Estimates, from a fitted model

For each compound: ML-estimated band gap energy [eV]; ML-estimated energy of formation [eV/atom]; ML-estimated melting point T_m [K]; ML-estimated bulk modulus [gigapascals]
La$_{0.56}$Y$_{0.44}$H$_3$: 2.23 -0.62 1300 71
CuAl0.45Ga0.55Te2 (I-42d): 1.55 -0.41 1100 52
Sc2ZnCoO6: 1.94 -2.65 1600 187
Ge$_{0.05}$Pb$_{0.95}$Se$_{0.9}$S$_{0.1}$: 0.27 -0.48 1200 51
SrMgTi$_2$N$_4$: 1.73 -1.48 2000 128
BaIr$_4$In$_2$Ge$_4$: 0.23 -0.52 1600 135
Si$_5$TlBSeO$_{14}$: 5.58 -2.55 1200 59
Rb2Ga2S5: 3.04 -1.15 990 23.1
TiCl$_{0.08}$Br$_{0.92}$O: 1.93 -2.48 1400 31.8
Ba$_{0.8}$Sr$_{0.2}$La$_2$ZnO$_5$: 4.73 -3.18 2000 114
Bi$_2$BrO$_4$Sc: 2.44 -2.09 1400 78
Li$_2$Zn$_{0.25}$Hg$_{0.75}$SnSe$_4$: 1.52 -0.77 1000 36.0
Ba$_{0.95}$Sr$_{0.05}$SO$_4$: 7.95 -2.54 1200 57
La3GaTiSe7: 1.05 -1.80 1500 52
Nd$_2$Mg$_4$C$_3$O$_{13}$: 6.21 -2.77 1500 111
GaAs$_{0.85}$Sb$_{0.15}$: 1.03 -0.37 1300 71